Estimates, from a fitted model

# ML-estimated fundamental gap [electronvolts]; ML-estimated highest phonon frequency [cm⁻¹]
ScCuSe2 is 1.29 266
K2CaW2S6 (R-3m) is 1.55 442
Al0.08In6.92Te10 is 1.05 241
PrNdO3 is 4.58 542
Li2GeSO6 is 6.37 1133
ZnW0.76Mo0.24O4 is 3.35 925
BaGa2Te4 is 1.41 234
CsTi2Br3 (Cmcm, no. 63) is 1.46 252
Hf2Sn0.8Fe0.2Se6 (C2/m, no. 12) is 0.82 235
EuPrCu0.8Ag0.2S3 (Pnma, no. 62) is 1.75 290
BeIn2O4 is 3.60 810
Be3As1.45Bi0.55 is 0.49 595
SrZrSi3O9 is 6.59 1091
Zn0.8Mn0.2Ga2Se4 is 2.41 272
RbAl3O5 (P2_12_12_1, no. 19) is 6.75 971
potassium germanium trichloride (KGeCl3) (P2_1/m, no. 11) is 3.94 318
Sr2.7Ca0.3Bi1.06N0.97O0.05 is 0.89 323
Li2FeSe2O6 (R-3m, no. 166) is 2.68 846
CaZn2P2PbO10 is 3.48 1109
Nd2W2O7 is 0.41 709
MgSbSeS2 is 1.65 350
Re3P7 is 0.61 532
AgNdSe2 is 1.65 180
LaV0.03FeAs0.97O is 0.34 453
K4TlMo5P3O26 is 3.06 1175
O0.9H0.1 (P6_3/mmc, no. 194) is 3.08 2917
Eu3Zn6Ag3As7 is 0.82 210
RbBa2In3Sn2Se11 is 2.02 264
NaAl3SnS7 is 2.89 494
Cs4Nb2Se11 is 1.73 328
Fe2SeO6 is 2.19 873
Ag6PBrO5 is 2.08 851